Surrogate-model predictions

WC-type ZrTe (10-10)/rock-salt TbN (100) interface / ML-estimated r²SCAN+rVV10 (remark: this method failed a lab check: work of separation) / work of separation (WoS) 0.56 J m-2
Pnma AlO2H(100) on R-3c GaF3(11-20) / ML-estimated r²SCAN+rVV10 / work of separation (WoS) 1.72 J m-2
B20 PdGa (111)/fcc Ag (100) interface / ML-estimated r²SCAN+rVV10 / work of separation (WoS) 2.26 J m-2
β-WP2 (010)/trigonal PtSe2 (0001) interface / ML-estimated r²SCAN+rVV10 / work of separation (WoS) 0.35 J m-2